SrScO(BO3) in Pnma, Sr migration by the vacancy mechanism, charge: 2, path: the easiest by ML-r²SCAN on a learned potential's paths -> migration energy 1.91 eV
orthorhombic LaAlS₃ in Pna2₁, migration of the La interstitial, ion charge: 1, path: the easiest by ML-HSE06 on a learned potential's paths -> migration energy 1.43 eV
monoclinic Au₂CdSiTe₂S₂ in C2, Au vacancy hopping, ion charge: 1, path: the easiest by ML-r²SCAN on a learned potential's paths -> migration energy 0.64 eV
orthorhombic MgB₂C₂ in Cmce, B vacancy hopping, ion charge: 2, path: the easiest by ML-r²SCAN on a learned potential's paths -> migration energy 1.78 eV
rhombohedral K₂Cu₃O₂I in R3̄m, migration of the I interstitial, ion charge: 2, path: the easiest by ML-HSE06 on a learned potential's paths -> migration energy 0.44 eV
tetragonal Ru₂B in I4/mcm, Ru vacancy hopping, path: the easiest by ML-r²SCAN on a learned potential's paths -> migration energy 2.29 eV
tetragonal Cu₃PS₄ in I4̄2m, Cu vacancy hopping, path: the easiest by ML-r²SCAN on a learned potential's paths -> migration energy 0.77 eV
CaZnO2 in Pmc21, Ca migration by the vacancy mechanism, charge: 2, path: the easiest by ML-HSE06 on a learned potential's paths -> migration energy 0.84 eV
CdGa2O4 in Fd-3m, Cd migration by the vacancy mechanism, charge: 2, path: the easiest by ML-HSE06 on a learned potential's paths -> migration energy 0.57 eV
monoclinic YTaO₄ in P2/c, O vacancy hopping, ion charge: -2, path: the easiest by ML-r²SCAN on a learned potential's paths -> migration energy 0.96 eV
cubic ordered CaTe₀.₇₅Se₀.₂₅ in P4̄3m, migration of the Se interstitial, path: the easiest by ML-r²SCAN+rVV10 on a learned potential's paths -> migration energy 0.45 eV
Sr5(AsO4)3F in P63/m, F migration by the vacancy mechanism, charge: -1, path: the easiest by ML-HSE06 on a learned potential's paths -> migration energy 0.53 eV